Machine-learning estimates, not calculations

Within ML-estimated r²SCAN+rVV10, Yb (111) (Fm3̄m) on Ta₂Si (112) (I4/mcm) is found to have a work of separation W_sep of 2.48 J/m2.
YNi₂ (111) (Fd3̄m) on Hf₃AlN (010) (Cmcm) was studied in ML-estimated r²SCAN+rVV10, where its work of separation W_sep equals 3.71 J/m2.